# Approximate values from a learned model for real and hypothetical materials

- TmGaB$_{2}$O$_{6}$ (space group R-3): ML-r2SCAN+U v$_{t}$ 3.77 km s⁻¹
- SiSeTe (space group P2$_{1}$/c): ML-r2SCAN+rVV10 v$_{t}$ 1.36 km s⁻¹
- Hf$_{2}$DyGd$_{3}$ (space group C2): ML-DFT-r2SCAN v$_{t}$ 1.78 km s⁻¹
- Ga$_{2}$Mg$_{2}$Ca$_{3}$ (space group C2/m): ML-DFT-r2SCAN v$_{t}$ 2.69 km s⁻¹
- Zn$_{5}$CoY$_{6}$ (space group Immm): ML-DFT-r2SCAN v$_{t}$ 2.60 km s⁻¹
- Ir$_{3}$ZnY (space group I4mm): ML-DFT-r2SCAN v$_{t}$ 2.18 km s⁻¹
- ordered Hf$_{2}$PbSe$_{0.5}$Te$_{0.5}$ (space group P-6m2): ML-DFT-r2SCAN v$_{t}$ 1.95 km s⁻¹
- Zr24Ag4GeBi3Te48 (space group P-6m2): ML-r2SCAN+rVV10 v$_{t}$ 1.72 km s⁻¹
- LaBi3O6 (space group Ia-3): ML-DFT-r2SCAN v$_{t}$ 1.82 km s⁻¹
- Sn$_{2}$GaCuY$_{2}$ (space group Pmm2): ML-DFT-r2SCAN v$_{t}$ 2.63 km s⁻¹
- AuInSb (space group Pnma): ML-DFT-r2SCAN v$_{t}$ 1.33 km s⁻¹
- Pd$_{3}$Ni$_{2}$Cu$_{4}$Sr$_{2}$Ba$_{3}$ (space group I23): ML-r2SCAN+rVV10 v$_{t}$ 1.72 km s⁻¹
- PtSn$_{3}$Nd$_{2}$ (space group P6$_{3}$/mmc): ML-DFT-r2SCAN v$_{t}$ 1.99 km s⁻¹
- NiBaB$_{2}$O$_{5}$ (space group P1): ML-r2SCAN+U v$_{t}$ 2.44 km s⁻¹
- Al$_{2}$RuLi (space group Fm-3m): ML-DFT-r2SCAN v$_{t}$ 3.75 km s⁻¹
- InCa$_{3}$TlTe$_{4}$ (space group P4/nmm): ML-r2SCAN+rVV10 v$_{t}$ 1.96 km s⁻¹